# Learned estimates of DFT results for materials that may not exist (not simulated directly)

ML-HSE06 run on hexagonal ThCl2 in P63/mmc finished: predicted band-gap energy = 0.65 eV
ML-HSE06 run on Lu3Sc5O12 in Ia-3d, Si on Sc's site (remark: further charges may be stable) finished: (1+/0) donor level above the valence band = 5.17 eV